Machine-learning estimates, not calculations

MgO, tin-sodium pair (Sn_{Mg}–Na_{Mg}) by surrogate HSE → binding energy of the complex (Fermi level at the valence band maximum, energy released on pairing) 0.6 eV
beta-Si3N4, hafnium-beryllium pair (Hf_{Si}–Be_{Si}) by ML-estimated HSE → binding energy of the complex (neutral defects, energy released on pairing) 0.71 eV
GaP, hydrogen-arsenic pair (H_{i}–As_{Ga}) by ML-estimated HSE → binding energy of the complex (As_{Ga} (q = 0) + H_{i} (q = +1) ⇌ (As_{Ga}–H_{i}) (q = +1), energy released on pairing) 1.42 eV
rutile TiO2 [P42/mnm], B on Ti's site next to Y on Ti's site by ML-HSE → binding energy of the complex (B_{Ti} (q = -1) + Y_{Ti} (q = -1) ⇌ (B_{Ti}–Y_{Ti}) (q = -2), energy released on pairing) 0.26 eV
h-BN, sodium-silicon pair (Na_{i}–Si_{B}) by surrogate HSE (remark: shallow levels aren't counted) → charge-state transition level (+1/0) referenced to the VBM 2.59 eV
theta-Al2O3 [C2/m], Nb on Al's site next to Si on Al's site by surrogate HSE → binding energy of the complex (Nb_{Al} (q = -1) + Si_{Al} (q = +1) ⇌ (Nb_{Al}–Si_{Al}) (q = 0), energy released on pairing) 0.82 eV
baddeleyite-type HfO2, lithium-fluorine pair (Li_{Hf}–F_{O}) by ML-HSE (remark: shallow levels aren't counted) → charge-state transition level (0/-2) referenced to the VBM 1.5 eV
monoclinic ZrO2, complex formed by vanadium in an interstitial position and substitutional beryllium on the zirconium site by surrogate HSE → binding energy of the complex (neutral defects, energy released on pairing) 6.76 eV
AlN, tin-manganese pair (Sn_{Al}–Mn_{Al}) by ML-estimated HSE → binding energy of the complex (neutral defects, energy released on pairing) 3.01 eV
bixbyite In2O3 [Ia-3, no. 206], selenium-carbon pair (Se_{O}–C_{In}) by ML-estimated HSE → binding energy of the complex (C_{In} (q = +1) + Se_{O} (q = +4) ⇌ (C_{In}–Se_{O}) (q = +5), energy released on pairing) 1.48 eV
fluorite-type CaF2, sulfur hopping between interstitial positions, charge state +2 by ML-HSE → migration barrier 1.27 eV
fluorite-type CoSi2, migration of the Au_{Si}–V_{Si} pair by ML-estimated r²SCAN → migration barrier 1.75 eV
wurtzite GaN [P63mc], Fe on Ga's site next to interstitial Na by ML-HSE → binding energy of the complex (Fe_{Ga} (q = -1) + Na_{i} (q = +1) ⇌ (Fe_{Ga}–Na_{i}) (q = 0), energy released on pairing) 0.79 eV
sinoite (Si2N2O), hydrogen-manganese pair (H_{i}–Mn_{Si}) by surrogate HSE (remark: shallow levels aren't counted) → donor ionization energy (+1/0) 5.3 eV
rhombohedral LaAlO3 [R-3c], K on La's site next to Mo on Al's site by surrogate HSE → binding energy of the complex (Fermi level in the middle of the gap, energy released on pairing) 0.74 eV
zircon-type HfSiO4, complex formed by vanadium in an interstitial position and substitutional germanium on the silicon site by estimated HSE (remark: shallow levels aren't counted) → charge-state transition level (-1/-2) under the CBM 1.14 eV
beta-Ga2O3 [C2/m, no. 12], vacancy-tantalum pair (V_{O}–Ta_{Ga}) by ML-HSE → binding energy of the complex (Ta_{Ga} (q = +2) + V_{O} (q = +2) ⇌ (Ta_{Ga}–V_{O}) (q = +4), energy released on pairing) -1.37 eV
2H-WSe2 [P63/mmc, no. 194], titanium-titanium pair (Ti_{W}–Ti_{W}) by surrogate HSE (remark: shallow levels aren't counted) → charge-state transition level (-2/-3) referenced to the VBM 1.29 eV
alpha-quartz SiO2, zirconium-scandium pair (Zr_{Si}–Sc_{Si}) by surrogate HSE → binding energy of the complex (Sc_{Si} (q = -1) + Zr_{Si} (q = 0) ⇌ (Sc_{Si}–Zr_{Si}) (q = -1), energy released on pairing) -0.18 eV
Ge, carbon-nitrogen pair (C_{i}–N_{Ge}) by surrogate HSE → binding energy of the complex (Fermi level at the conduction band minimum, energy released on pairing) 2.49 eV
4H-SiC, molybdenum hopping between interstitial positions, charge state +2 by surrogate r²SCAN → migration barrier 2.98 eV
GaSb, carbon-gallium pair (C_{i}–Ga_{Sb}) by ML-HSE → binding energy of the complex (neutral defects, energy released on pairing) 1.77 eV
bulk 2H-WS2, tin hopping between interstitial positions, charge state +1 by ML-predicted HSE → migration barrier 1.31 eV
HfZrO4 [Pc, no. 7], oxygen-calcium pair (O_{i}–Ca_{Zr}), an ordered alloy by estimated HSE (remark: shallow levels aren't counted) → charge-state transition level (-2/-4) referenced to the VBM 2.55 eV
AlAs, manganese-tellurium pair (Mn_{i}–Te_{As}) by ML-HSE → binding energy of the complex (Fermi level at the conduction band minimum, energy released on pairing) 0.19 eV
GaAs, vacancy-molybdenum pair (V_{As}–Mo_{Ga}) by ML-estimated HSE (remark: shallow levels aren't counted) → acceptor ionization energy (0/-1) 0.88 eV
Si, manganese-carbon pair (Mn_{i}–C_{Si}) by surrogate HSE → binding energy of the complex (C_{Si} (q = 0) + Mn_{i} (q = +1) ⇌ (C_{Si}–Mn_{i}) (q = +1), energy released on pairing) 0.07 eV
CdTe, boron hopping between interstitial positions, charge state -1 by surrogate r²SCAN → migration barrier 0.77 eV
zinc-blende BAs, chromium hopping between interstitial positions, charge state +1 by ML-estimated HSE → migration barrier 1.47 eV
cuprite Cu2O, phosphorus hopping between interstitial positions, charge state +1 by ML-r²SCAN → migration barrier 0.81 eV
2H-MoS2, sodium-arsenic pair (Na_{i}–As_{Mo}) by estimated HSE → binding energy of the complex (neutral defects, energy released on pairing) 1.78 eV
rutile SnO2, cobalt-beryllium pair (Co_{i}–Be_{i}) by ML-HSE (remark: shallow levels aren't counted) → charge-state transition level (+4/+3) referenced to the VBM 1.37 eV